trigonal Al8LaBa3 (No. 156) was studied in ML-DFT (r2SCAN), where its unscreened Drude plasma energy equals 3.5 eV.

Within ML-DFT (r2SCAN), orthorhombic Rh2Pd2NiYb4Ba2 (No. 20) is found to have an unscreened Drude plasma energy of 1.6 eV.

Within ML-DFT (r2SCAN), orthorhombic SbSiP3 (No. 62) is found to have an unscreened Drude plasma energy of 1.5 eV.

Within ML-DFT (r2SCAN), hexagonal ZnGa3Pd4Ce2 (No. 187) is found to have an unscreened Drude plasma energy of 3.8 eV.

Within ML-DFT (r2SCAN), Pd3CoGa3Si2 (P-62m) is found to have an unscreened Drude plasma energy of 4.2 eV.

Within ML-DFT (r2SCAN), cubic CuIrZrHf (No. 216) is found to have an unscreened Drude plasma energy of 4.1 eV.

CuPtAu2 (R3m) was studied in ML-DFT (r2SCAN), where its unscreened Drude plasma energy equals 7.3 eV.

Within ML-DFT (r2SCAN), triclinic Ir2Ga23Zn10Ba2 (No. 1) is found to have an unscreened Drude plasma energy of 3.7 eV.

rhombohedral Ir2Rh7La3 (No. 166) was studied in ML-DFT (r2SCAN), where its unscreened Drude plasma energy equals 3.3 eV.

Within ML-DFT (r2SCAN), Sr4Pt3Cu (I4/mmm) is found to have an unscreened Drude plasma energy of 3.7 eV.

orthorhombic SnAl2Pt3Mg3 (No. 38) was studied in ML-DFT (r2SCAN), where its unscreened Drude plasma energy equals 5.3 eV.

orthorhombic Sn2AuMg4 (No. 65) was studied in ML-DFT (r2SCAN), where its unscreened Drude plasma energy equals 5.8 eV.

orthorhombic CoZrSi3 (No. 65) was studied in ML-DFT (r2SCAN), where its unscreened Drude plasma energy equals 3.7 eV.

Within ML-DFT (r2SCAN), orthorhombic Co2AuSr (No. 63) is found to have an unscreened Drude plasma energy of 3.4 eV.

Within ML-DFT (r2SCAN), Y8Be3In6SiSn2 (I-4m2) is found to have an unscreened Drude plasma energy of 2.1 eV.

tetragonal AgGa3Pd4La2 (No. 115) was studied in ML-DFT (r2SCAN), where its unscreened Drude plasma energy equals 4.4 eV.

cubic Sr6Sb2SNb (No. 225) was studied in ML-r²SCAN+rVV10, where its unscreened Drude plasma energy equals 1.9 eV.

Within ML-DFT (r2SCAN), monoclinic Sn4CoZn3Sr2 (No. 12) is found to have an unscreened Drude plasma energy of 3.1 eV.

Within ML-DFT (r2SCAN), monoclinic Zr6C2NSe3 (No. 12) is found to have an unscreened Drude plasma energy of 3.5 eV.

Within ML-DFT (r2SCAN), trigonal Sn2Au2YLa (No. 164) is found to have an unscreened Drude plasma energy of 2.2 eV.

tetragonal Mg9BaSi4 (No. 140) was studied in ML-DFT (r2SCAN), where its unscreened Drude plasma energy equals 2.5 eV.

Within ML-DFT (r2SCAN), tetragonal TiTbSi (No. 129) is found to have an unscreened Drude plasma energy of 2.6 eV.

hexagonal In2Pd6Sb (No. 189) was studied in ML-DFT (r2SCAN), where its unscreened Drude plasma energy equals 5.2 eV.

Ti4NbGe3 (I4/mcm) was studied in ML-DFT (r2SCAN), where its unscreened Drude plasma energy equals 2.5 eV.